Estimated by a model fitted to DFT

| Crystal | Functional | Remark | Work of separation [J/m²] |
|---|---|---|---|
| Hf2Ge(211) [I4/mcm] on an AgCl(100) [Fm-3m] substrate | ML-estimated r2SCAN+rVV10 | this method failed a lab check: work of separation | 1.93 |
| ScPt3(100) [Pm-3m] on a PtP2(100) [Pa-3] substrate | ML-estimated r2SCAN+rVV10 | this method failed a lab check: work of separation | 3.76 |